Estimated by a model fitted to DFT

estimated r2SCAN+rVV10 gives orthorhombic BaPd (010) covered by cubic NiAl (110) a work of separation (WoS) of 1.3 J m⁻².
estimated r2SCAN+rVV10 gives I4/mcm Hf2Ge(112) on Fm-3m HfO2(111) (remark: this method failed a lab check: work of separation) a work of separation (WoS) of 1.7 J m⁻².
estimated r2SCAN+rVV10 gives monoclinic ZrSe3 (001) covered by monoclinic YTaO4 (001) a work of separation (WoS) of 0.3 J m⁻².
estimated r2SCAN+rVV10 gives fcc Pt (110) covered by hexagonal HfB2 (10-11) a work of separation (WoS) of 4.9 J m⁻².
estimated r2SCAN+rVV10 gives orthorhombic BaAg2 (011) covered by hcp Os (0001) a work of separation (WoS) of 2.3 J m⁻².
estimated r2SCAN+rVV10 gives orthorhombic Sr2Sn (101) covered by orthorhombic Cr3C2 (101) (remark: this method failed a lab check: work of separation) a work of separation (WoS) of 2.2 J m⁻².
estimated r2SCAN+rVV10 predicts that orthorhombic Ag2GeS3 (100) covered by hexagonal InGaO3 (10-12) has a work of separation (WoS) of 0.5 J m⁻².
estimated r2SCAN+rVV10 predicts that P-62m Pd2Ge(10-10) on Fm-3m KBr(110) (remark: this method failed a lab check: work of separation) has a work of separation (WoS) of 0.6 J m⁻².
estimated r2SCAN+rVV10 gives orthorhombic CaSO4 (100) covered by orthorhombic W2C (101) (remark: this method failed a lab check: work of separation) a work of separation (WoS) of 1 J m⁻².
estimated r2SCAN+rVV10 gives orthorhombic ZnSb (100) covered by cubic SrPd2 (100) (remark: this method failed a lab check: work of separation) a work of separation (WoS) of 1.9 J m⁻².
estimated r2SCAN+rVV10 predicts that rhombohedral Sr2NI (11-20) covered by CsCl-type NdCd (110) (remark: this method failed a lab check: work of separation) has a work of separation (WoS) of 1.1 J m⁻².
estimated r2SCAN+rVV10 gives rock-salt InTe (100) covered by monoclinic Ni3Sn4 (001) a work of separation (WoS) of 1 J m⁻².
estimated r2SCAN+rVV10 predicts that I4/mcm Hf2Ge(101) on P-6m2 MoP(10-10) has a work of separation (WoS) of 3.1 J m⁻².
estimated r2SCAN+rVV10 gives monoclinic MgWO4 (010) covered by palmierite-type Ba3V2O8 (0001) a work of separation (WoS) of 0.5 J m⁻².
estimated r2SCAN+rVV10 predicts that rhombohedral LaAlO3 (01-12) covered by trigonal SrSb2O6 (10-12) has a work of separation (WoS) of 2.1 J m⁻².
estimated r2SCAN+rVV10 predicts that P-3m1 PdTe2(0001) on P-6m2 LiPd(0001) has a work of separation (WoS) of 2 J m⁻².
estimated r2SCAN+rVV10 gives hexagonal WC (10-10) covered by orthorhombic NbB (001) a work of separation (WoS) of 4.2 J m⁻².
estimated r2SCAN+rVV10 predicts that Ca (111) deposited on HfO2 (001) (tetragonal zirconia structure) (remark: this method failed a lab check: a work of adhesion's change between two substrates) has an interfacial cleavage energy of 1.5 J m⁻².
estimated r2SCAN+rVV10 gives tetragonal MgH2 (100) covered by tetragonal ZrAl3 (001) (remark: this method failed a lab check: work of separation) a work of separation (WoS) of 1 J m⁻².
estimated r2SCAN+rVV10 predicts that cubic TmAu (110) covered by hexagonal Hf (10-11) has a work of separation (WoS) of 2.9 J m⁻².
estimated r2SCAN+rVV10 predicts that hexagonal CrSi2 (10-10) covered by cubic SrPd2 (110) (remark: this method failed a lab check: work of separation) has a work of separation (WoS) of 3.2 J m⁻².
estimated r2SCAN+rVV10 predicts that tetragonal FePt (001) covered by cubic LaMg2 (110) has a work of separation (WoS) of 3.4 J m⁻².
estimated r2SCAN+rVV10 predicts that Pm-3m TbHg(111) on P6/mmm SrPd5(11-21) has a work of separation (WoS) of 3.3 J m⁻².
estimated r2SCAN+rVV10 predicts that rutile RuO2 (100) covered by orthorhombic TiSi (001) has a work of separation (WoS) of 3.8 J m⁻².